# A fitted model's guesses

[ML-HSE06 hybrid DFT] Mg2Ga2PN5 (Cc): electronic dielectric constant = 4.43
[ML-r2SCAN meta-GGA] monoclinic Th₉Si₂SnS₂₄ (C2/c): ion-clamped dielectric constant (r²SCAN) = 7.08